{"formula": "SrHfO3/BiGaO3 interface grown on Ca0.5Pb0.5HfO3(001)", "xc": "an ML model of a dielectric-dependent hybrid + SOC", "remark": "this method failed a lab check", "VBO (SrHfO3 relative to BiGaO3) [eV]": -1.4}
{"formula": "β-In0.5Al0.5GaO3/β-Ga1.5In0.5O3 interface grown on β-Al0.25Ga1.75O3(−201)", "xc": "an ML model of a dielectric-dependent hybrid + SOC", "remark": "this method failed a lab check", "VBO (β-Al0.5In0.5GaO3 relative to β-In0.5Ga1.5O3) [eV]": 0.1}
{"formula": "BaTi0.25Zr0.75O3/BaSn0.5Zr0.5O3 interface grown on Sr0.5Pb0.5ZrO3(001)", "xc": "an ML model of a dielectric-dependent hybrid + SOC", "remark": "this method failed a lab check", "VBO (BaZr0.75Ti0.25O3 relative to BaZr0.5Sn0.5O3) [eV]": 0.3}
{"formula": "β-Ga1.5In0.5O3/β-AlGaO3 interface grown on β-AlIn0.5Ga0.5O3(010)", "xc": "an ML model of a dielectric-dependent hybrid + SOC", "remark": "this method failed a lab check", "VBO (β-In0.5Ga1.5O3 relative to β-AlGaO3) [eV]": 0.0}
{"formula": "Na0.5K0.5NbO3/SrTi0.75Sn0.25O3 interface grown on KTaO3(001)", "xc": "an ML model of a dielectric-dependent hybrid + SOC", "remark": "this method failed a lab check", "VBO (K0.5Na0.5NbO3 relative to SrSn0.25Ti0.75O3) [eV]": 0.1}
{"formula": "β-Al1.25Ga0.75O3/β-Al0.75In0.25GaO3 on β-AlGaO3(001)", "xc": "an ML model of a dielectric-dependent hybrid + SOC", "remark": "this method failed a lab check", "VBO (β-Al1.25Ga0.75O3 relative to β-Al0.75In0.25GaO3) [eV]": -0.2}
{"formula": "CaHfO3/PbHfO3 on BiAl0.5Y0.5O3(001)", "xc": "an ML model of a dielectric-dependent hybrid + SOC", "remark": "this method failed a lab check", "VBO (CaHfO3 relative to PbHfO3) [eV]": -1.2}
{"formula": "NaNbO3/LaYO3 interface grown on K0.5Ag0.5Ta0.75Sb0.25O3(001)", "xc": "an ML model of a dielectric-dependent hybrid + SOC", "remark": "this method failed a lab check", "VBO (NaNbO3 relative to LaYO3) [eV]": 0.1}
{"formula": "β-Al0.25In0.5Ga1.25O3/β-In0.25Al0.75GaO3 interface grown on β-AlGaO3(010)", "xc": "an ML model of a dielectric-dependent hybrid + SOC", "remark": "this method failed a lab check", "VBO (β-Al0.25In0.5Ga1.25O3 relative to β-Al0.75In0.25GaO3) [eV]": 0.2}
{"formula": "β-AlGaO3/β-Al1.5Ga0.5O3 on β-Al0.5Ga1.5O3(010)", "xc": "an ML model of a dielectric-dependent hybrid + SOC", "remark": "this method failed a lab check", "VBO (β-AlGaO3 relative to β-Al1.5Ga0.5O3) [eV]": 0.1}
{"formula": "β-Al2O3/β-Al1.25In0.25Ga0.5O3 interface grown on β-In0.25Ga1.75O3(−201)", "xc": "an ML model of a dielectric-dependent hybrid + SOC", "remark": "this method failed a lab check", "VBO (β-Al2O3 relative to β-Al1.25In0.25Ga0.5O3) [eV]": -0.2}
{"formula": "PbTiO3/PbGeO3 interface grown on BaTiO3(001)", "xc": "an ML model of a dielectric-dependent hybrid + SOC", "remark": "this method failed a lab check", "VBO (PbTiO3 relative to PbGeO3) [eV]": 0.3}
{"formula": "KTaO3/SrSnO3 interface grown on K0.5Ag0.5NbO3(001)", "xc": "an ML model of a dielectric-dependent hybrid + SOC", "remark": "this method failed a lab check", "VBO (KTaO3 relative to SrSnO3) [eV]": 0.5}
{"formula": "Ba0.5Sr0.5Sn0.5Ti0.5O3/PbTiO3 on GdScO3(001)", "xc": "an ML model of a dielectric-dependent hybrid + SOC", "remark": "this method failed a lab check", "VBO (Ba0.5Sr0.5Sn0.5Ti0.5O3 relative to PbTiO3) [eV]": -1.4}
{"formula": "LaY0.75Ga0.25O3/Pb0.5Ba0.5HfO3 interface grown on KTaO3(001)", "xc": "an ML model of a dielectric-dependent hybrid + SOC", "remark": "this method failed a lab check", "VBO (LaGa0.25Y0.75O3 relative to Ba0.5Pb0.5HfO3) [eV]": -0.4}
{"formula": "β-Ga1.25Al0.75O3/β-Ga0.75Al1.25O3 interface grown on β-In0.25Ga1.75O3(001)", "xc": "an ML model of a dielectric-dependent hybrid + SOC", "remark": "this method failed a lab check", "VBO (β-Al0.75Ga1.25O3 relative to β-Al1.25Ga0.75O3) [eV]": 0.2}
{"formula": "YScO3/CaZrO3 interface grown on SrTiO3(001)", "xc": "an ML model of a dielectric-dependent hybrid + SOC", "remark": "this method failed a lab check", "VBO (YScO3 relative to CaZrO3) [eV]": 0.5}
{"formula": "β-In0.5Al0.5GaO3/β-In0.25Al0.75GaO3 interface grown on β-Al0.5Ga1.5O3(010)", "xc": "an ML model of a dielectric-dependent hybrid + SOC", "remark": "this method failed a lab check", "VBO (β-Al0.5In0.5GaO3 relative to β-Al0.75In0.25GaO3) [eV]": 0.2}
{"formula": "YInO3/KTa0.75Nb0.25O3 on KTa0.5Nb0.5O3(001)", "xc": "an ML model of a dielectric-dependent hybrid + SOC", "remark": "this method failed a lab check", "VBO (YInO3 relative to KTa0.75Nb0.25O3) [eV]": 0.1}
{"formula": "KTaO3/LaScO3 interface grown on YInO3(001)", "xc": "an ML model of a dielectric-dependent hybrid + SOC", "remark": "this method failed a lab check", "VBO (KTaO3 relative to LaScO3) [eV]": 0.0}
{"formula": "KSb0.25Nb0.75O3/CaSnO3 interface grown on SrSnO3(001)", "xc": "an ML model of a dielectric-dependent hybrid + SOC", "remark": "this method failed a lab check", "VBO (KNb0.75Sb0.25O3 relative to CaSnO3) [eV]": 0.6}
{"formula": "β-Ga1.75In0.25O3/β-Ga0.5Al1.5O3 interface grown on β-AlIn0.25Ga0.75O3(−201)", "xc": "an ML model of a dielectric-dependent hybrid + SOC", "remark": "this method failed a lab check", "VBO (β-In0.25Ga1.75O3 relative to β-Al1.5Ga0.5O3) [eV]": 0.5}
{"formula": "Ba0.5Pb0.5SnO3/BaSn0.5Ge0.5O3 on LaSc0.75In0.25O3(001)", "xc": "an ML model of a dielectric-dependent hybrid + SOC", "remark": "this method failed a lab check", "VBO (Ba0.5Pb0.5SnO3 relative to BaSn0.5Ge0.5O3) [eV]": 0.1}
{"formula": "PbTi0.25Zr0.75O3/Na0.5K0.5TaO3 interface grown on PbZr0.5Ti0.5O3(001)", "xc": "an ML model of a dielectric-dependent hybrid + SOC", "remark": "this method failed a lab check", "VBO (PbZr0.75Ti0.25O3 relative to K0.5Na0.5TaO3) [eV]": 0.9}